formula & symmetry & case & theory & remark & result \\
\hline
AgCuBeSiTe4 & Pc & interstitial H & an ML model of the study of a defect (r2SCAN, against HSE06's band edges) & further charges may be stable & E_form (mid-gap Fermi level, growth conditions favoring the defect) 1.40 eV \\
Ca₂V₂O₇ & C2/m, no. 12 & Ni_V center, at the chemical potential limit most favorable to the defect & ML-r2SCAN with HSE06 band edges & further charges may be stable & defect formation energy E^f for a mid-gap Fermi level 3.69 eV \\